Machine-learning estimates, not calculations

## CuPd (110) on LaInO$_3$ (001) (orthorhombic perovskite structure)
estimated r²SCAN+rVV10 results
remark: this method failed a lab check: a work of adhesion's change between two substrates
work of separation: 1.58 J/m²

## Co$_2$FeGa (100) with a Co$_2$MnSi (110) overlayer
estimated r²SCAN+rVV10 results
work of separation: 4.39 J/m²

## TiGe$_2$ (010) with a LaCu$_2$ (10$\bar{1}$0) overlayer
estimated r²SCAN+rVV10 results
work of separation: 2.91 J/m²

## Si$_2$N$_2$O (110) with a ZnP$_2$ (001) overlayer
estimated r²SCAN+rVV10 results
work of separation: 1.89 J/m²